Rough figures, taken from calculations and perturbed at random

At the approximate HSE06 level, a Sn atom occupying a Si site paired with a C_i interstitial in diamond cubic Si (space group Fd-3m) shows a +1/0 thermodynamic level (from VBM) of 0.61 eV.

At the approximate HSE06 level, a complex of N substituting for O and substitutional Sr on the Hf sublattice in polar orthorhombic HfO2 shows a location of ε(-1/-2) above the valence band edge of 2.84 eV.

According to approximate HSE06, a hydrogen atom at an interstitial site beside a missing zirconium atom in HfZrO4 (space group Pc) (an ordered alloy) (remark: the host may rearrange around v_Zr–H_i(+1); the host may rearrange around v_Zr–H_i(0)) has a transition level for +1/0 relative to the VBM of 1.52 eV.

At the approximate HSE06 level, a complex of Cl on the C site and P on the Si site in 4H-SiC shows a +2/+1 level, VBM-referenced of 1.93 eV.

According to approximate HSE06, substitutional hafnium on the yttrium sublattice in cubic Y2O3 (space group Ia-3) has a transition level for +1/0 relative to the VBM of 5.14 eV.

According to approximate HSE06, the Mg_Si substitutional defect immediately neighbouring one Mg atom in place of a host Si atom in α-quartz SiO2 (space group P3221) (remark: Mg_Si–Mg_Si can rearrange into a lower defect) has a -1/-2 level relative to the VBM of 4.76 eV.

At the approximate HSE06 level, tantalum at a zirconium site in monoclinic ZrO2 shows a ε(+1/0) referenced to the valence band edge of 4.45 eV.

According to approximate HSE06, P at a S site paired with a Ta_Mo substitution in bulk 2H-MoS2 has an energy of the 0/-1 transition above the valence band top of 0.25 eV.

At the approximate HSE06 level, the Al_B-C_N pair in h-BN (space group P63/mmc) shows a ε(0/-1) referenced to the valence band edge of 2.57 eV.

According to approximate HSE06, the N_O substitutional defect and the F interstitial side by side in crystalline InGaZnO4, with Ga and Zn ordered in rows (remark: N_O–F_i(0) can rearrange into a lower defect; the host may rearrange around N_O–F_i(0); N_O–F_i can rearrange into a lower defect) has a 0/-1 thermodynamic level (from VBM) of 2.29 eV.